Estimates for ideal, clean interfaces

Pm-3m PrHg(100) on P4/nmm BiOCl(001) by estimated r²SCAN+rVV10 (remark: this method failed a lab check: work of separation) → ideal work of separation (W_sep) 1.4 J/m^2
cubic AlAs (110) grown on chalcopyrite AgGaTe2 (101) by estimated r²SCAN+rVV10 → ideal work of separation (W_sep) 0.7 J/m^2
tetragonal Hf3Si2 (110) grown on L10 NbIr (101) by estimated r²SCAN+rVV10 → ideal work of separation (W_sep) 4.6 J/m^2
hexagonal Pd2Si (0001) grown on rhombohedral Al4C3 (0001) by estimated r²SCAN+rVV10 (remark: this method failed a lab check: work of separation) → ideal work of separation (W_sep) 2 J/m^2
perovskite Ti3AlN (110) grown on NaCl-type NdS (100) by estimated r²SCAN+rVV10 → ideal work of separation (W_sep) 2.4 J/m^2
Pnma SrRuO3(010) on F-43m AlP(111)B by estimated r²SCAN+rVV10 (remark: this method failed a lab check: work of separation) → ideal work of separation (W_sep) 1.4 J/m^2
P63/mmc Tm(10-11) on Pbcn Mo2C(101) by estimated r²SCAN+rVV10 → ideal work of separation (W_sep) 4 J/m^2
Cmcm CaAg(111) on Pm-3m FeRh(100) by estimated r²SCAN+rVV10 → ideal work of separation (W_sep) 2.7 J/m^2
CuZn (110) on a Li2SiO3 (100) substrate by estimated r²SCAN+rVV10 (remark: this method failed a lab check: a work of adhesion's change between two substrates) → separation work 0.5 J/m^2
L12 HfIr3 (100) grown on tetragonal Tb2O2Te (103) by estimated r²SCAN+rVV10 (remark: this method failed a lab check: work of separation) → ideal work of separation (W_sep) 2.2 J/m^2
cubic ScPt3 (111) grown on cubic CdF2 (111) by estimated r²SCAN+rVV10 (remark: this method failed a lab check: work of separation) → ideal work of separation (W_sep) 1.3 J/m^2
tetragonal MoSi2 (001) grown on tetragonal Nb3Si2 (100) by estimated r²SCAN+rVV10 → ideal work of separation (W_sep) 3.7 J/m^2
α-Ti3AlC2 (0001) grown on rhombohedral RbHoSe2 (0001) by estimated r²SCAN+rVV10 (remark: this method failed a lab check: work of separation) → ideal work of separation (W_sep) 0.3 J/m^2
orthorhombic Y3Ge5 (010) grown on NaCl-type ErAs (100) by estimated r²SCAN+rVV10 → ideal work of separation (W_sep) 1.2 J/m^2
tetragonal Sn (101) grown on orthorhombic BaZnOS (110) by estimated r²SCAN+rVV10 (remark: this method failed a lab check: work of separation) → ideal work of separation (W_sep) 1 J/m^2
Cmcm CaAg(001) on R3c BiFeO3(11-20) by estimated r²SCAN+rVV10 (remark: this method failed a lab check: work of separation) → ideal work of separation (W_sep) 2.3 J/m^2
cubic YB6 (111) grown on hexagonal Cr2AlC (0001) by estimated r²SCAN+rVV10 → ideal work of separation (W_sep) 4.7 J/m^2
tetragonal Mo5Si3 (100) grown on fcc Cu (100) by estimated r²SCAN+rVV10 → ideal work of separation (W_sep) 3.8 J/m^2
CuAu (101) on a LaPO4 (010) substrate by estimated r²SCAN+rVV10 (remark: this method failed a lab check: a work of adhesion's change between two substrates) → separation work 0.5 J/m^2
La (111) on a WO3 (010) substrate by estimated r²SCAN+rVV10 (remark: this method failed a lab check: a work of adhesion's change between two substrates) → separation work 3.1 J/m^2
P-6m2 WC(10-10) on Pnma Ni2Ge(101) by estimated r²SCAN+rVV10 → ideal work of separation (W_sep) 3.5 J/m^2
Be (0001) on a Ti-terminated CaTiO3 (010) substrate by estimated r²SCAN+rVV10 (remark: this method failed a lab check: a work of adhesion's change between two substrates) → separation work 1.6 J/m^2
C15 YRh2 (111) grown on cubic LaRh2 (111) by estimated r²SCAN+rVV10 → ideal work of separation (W_sep) 4.1 J/m^2
cubic LiBr (100) grown on tetragonal BaMoO4 (001) by estimated r²SCAN+rVV10 → ideal work of separation (W_sep) 0.7 J/m^2